These calculated values have been blurred a little, so none is exact

1. monoclinic HfO₂, complex of a vacancy on the Hf sublattice and a F-for-O substitution: approximate HSE06 hybrid DFT (remark: the host may rearrange around F_O–v_Hf(0); the host may rearrange around v_Hf(0)) binding energy (positive if they attract) (between neutral defects) 4.23 eV
2. 4H-SiC [P6₃mc], complex of a Si-on-C antisite and a Ga-for-Si substitution: approximate HSE06 hybrid DFT (remark: Ga_Si–Si_C can rearrange into a lower defect) binding energy (positive if they attract) (Ga_Si(-1) + Si_C(0) → Ga_Si–Si_C(-1)) -0.11 eV
3. low quartz (SiO₂), complex of a S-for-O substitution and a Hf-for-Si substitution: approximate HSE06 hybrid DFT binding energy (positive if they attract) (Hf_Si(0) + S_O(0) → Hf_Si–S_O(0)) -0.11 eV
4. zinc-blende InP [F4̄3m], complex of a Zn-for-In substitution and a Cd-for-In substitution: approximate HSE06 hybrid DFT binding energy (positive if they attract) (Cd_In(-1) + Zn_In(-1) → Cd_In–Zn_In(-2)) -0.07 eV
5. monoclinic ZrO₂ [P2₁/c], complex of a Sr-for-Zr substitution and a Ga-for-Zr substitution: approximate HSE06 hybrid DFT (remark: the host may rearrange around Ga_Zr–Sr_Zr(-1); the host may rearrange around Sr_Zr(0)) binding energy (positive if they attract) (Ga_Zr(-1) + Sr_Zr(0) → Ga_Zr–Sr_Zr(-1)) 1.16 eV
6. wurtzite AlN [P63mc], C on N's site next to Zr on Al's site: approximate HSE06 hybrid DFT (remark: at or just beyond a band edge in HSE06) transition level above valence band (-1/-2) 5.6 eV
7. La2O3 [P-3m1], Si migration by the interstitial mechanism, hexagonal, charge 0: approximate r2SCAN meta-GGA migration barrier (within the (0 0 1) plane) 1.04 eV
8. wurtzite GaN, complex of a Li-for-Ga substitution and an Al-for-Ga substitution: approximate HSE06 hybrid DFT binding energy (positive if they attract) (between neutral defects) 0.35 eV
9. ordered Hf₀.₅Zr₀.₅O₂ [Pc], complex of an Y-for-Zr substitution and a Sc-for-Hf substitution, an ordered alloy: approximate HSE06 hybrid DFT binding energy (positive if they attract) (Sc_Hf(0) + Y_Zr(0) → Sc_Hf–Y_Zr(0)) 0.86 eV
10. diamond cubic Si [Fd-3m], Ga on Si's site next to interstitial Cr: approximate HSE06 hybrid DFT binding energy (positive if they attract) (Ga_Si(-1) + Cr_i(+1) → Ga_Si–Cr_i(0)) 0.53 eV
11. alpha-Al₂O₃ [R3̄c], complex of a Ga-for-Al substitution and a Cl-for-O substitution: approximate HSE06 hybrid DFT transition level above valence band (+2/+1) -0.43 eV
12. cubic Y2O3 [Ia-3], N on O's site next to Si on Y's site: approximate HSE06 hybrid DFT binding energy (positive if they attract) (N_O(+2) + Si_Y(+1) → N_O–Si_Y(+3)) 1.71 eV
13. ZnGaInO₄ [P2/m], complex of the O self-interstitial and a Mg-for-Zn substitution, an ordered alloy: approximate HSE06 hybrid DFT transition level below conduction band (+2/+1) 2.83 eV
14. h-BN [P63/mmc], B on N's site next to a vacancy of N: approximate HSE06 hybrid DFT binding energy (positive if they attract) (B_N(0) + v_N(+1) → B_N–v_N(+1)) 0.92 eV
15. ZB GaAs, complex of a vacancy on the As sublattice and a Si-for-Ga substitution: approximate HSE06 hybrid DFT (remark: Si_Ga–v_As(-1) can rearrange into a lower defect; Si_Ga–v_As can rearrange into a lower defect) transition level above valence band (0/-1) 1.13 eV
16. rock-salt TiN, Ta–vacancy pair moving on the Ti sublattice: approximate r2SCAN meta-GGA migration barrier (in all three dimensions) 4.68 eV